Estimates for ideal, clean interfaces

Q: What does surrogate r2SCAN+rVV10 give for P4/mmm CoPt(100) on Cmcm Ta3N5(001) (remark: this method failed a lab check: work of separation)?
A: The work of separation is 3.26 J/m².

Q: What does surrogate r2SCAN+rVV10 give for InF<sub>3</sub>(10-14) (R-3c) covered by Ag(111) (Fm-3m) (remark: this method failed a lab check: work of separation)?
A: The work of separation is 0.77 J/m².

Task: estimate the surrogate r2SCAN+rVV10 result for Ni<sub>2</sub>Ge(100) (Pnma) covered by WC(10-11) (P-6m2).
Answer: work of separation 4.18 J/m²

Q: What does surrogate r2SCAN+rVV10 give for Pnma Co2Si(001) on P21/c As2Se3(010) (remark: this method failed a lab check: work of separation)?
A: The work of separation is 1.78 J/m².

Task: estimate the surrogate r2SCAN+rVV10 result for Pm-3m LaSn3(111) on Fm-3m Co2MnAl(111).
Answer: work of separation 2.87 J/m²

Task: estimate the surrogate r2SCAN+rVV10 result for Na<sub>2</sub>PtO<sub>2</sub>(010) (Immm) covered by MnAl(201) (P4/mmm) (remark: this method failed a lab check: work of separation).
Answer: work of separation 1.35 J/m²

Q: What does surrogate r2SCAN+rVV10 give for Pnma Nb2C(100) on Im-3m Mo(100)?
A: The work of separation is 5.24 J/m².

Q: What does surrogate r2SCAN+rVV10 give for Ge(111) (Fd-3m) covered by Ti<sub>3</sub>SiC<sub>2</sub>(0001) (P6<sub>3</sub>/mmc) (remark: this method failed a lab check: work of separation)?
A: The work of separation is 3.37 J/m².